Rough figures, taken from calculations and perturbed at random

Task: estimate the approximate HSE06 result for the (H_{i}–C_{O}) defect complex in alpha-Al2O3.
Answer: charge-state transition level (0/-) referenced to the VBM 3.49 eV

Task: estimate the approximate HSE06 result for the (Y_{Zr}–W_{Hf}) defect complex in ordered Hf0.5Zr0.5O2 (space group Pc, #7) (an ordered alloy) (remark: some electrons of W_Hf–Y_Zr(-5) may be the host's own; some electrons of W_Hf–Y_Zr(-7) may be the host's own; W_Hf–Y_Zr(-7) may not be converged).
Answer: charge-state transition level (5-/7-) referenced to the VBM 5.78 eV

Q: What does approximate HSE06 give for the (F_{i}–Ba_{Hf}) defect complex in m-HfO2 (remark: Ba_Hf–F_i can rearrange into a lower defect)?
A: The charge-state transition level (-/3-) referenced to the VBM is 1.76 eV.

Task: estimate the approximate HSE06 result for the (S_{N}–Ca_{Al}) defect complex in wurtzite AlN (space group P6_3mc, #186).
Answer: charge-state transition level (2+/+) referenced to the VBM 0.41 eV

Q: What does approximate HSE06 give for the (C_{O}–Al_{Zr}) defect complex in baddeleyite (ZrO2) (remark: the host may rearrange around Al_Zr–C_O(+5); Al_Zr–C_O(+5) may not be converged)?
A: The charge-state transition level (5+/3+) referenced to the VBM is 2.6 eV.

Task: estimate the approximate HSE06 result for the (Mg_{Ga}–C_{N}) defect complex in wurtzite GaN.
Answer: charge-state transition level (-/2-) referenced to the VBM 2.24 eV